# Output of a DFT surrogate for real and hypothetical materials (not calculations)

ML-r²SCAN run on rhombohedral B₂CO (R3̄m, #166) finished: electronic dielectric constant = 5.33
ML-r²SCAN run on amorphous Al60As23La17 oxide (remark: a learned potential made the glass) finished: estimated E_gap (incl. tail states) = 3.91 eV
ML-HSE06 run on LaPu2Ag6I13Br5 (Pmmm) finished: estimated band gap = 0.00 eV
ML-r2SCAN+rVV10 with HSE06 band edges run on Pm-3m KMgF3(110) on R-3c Ga2O3(0001) finished: valence band offset (KMgF₃ relative to Ga₂O₃) = -2.62 eV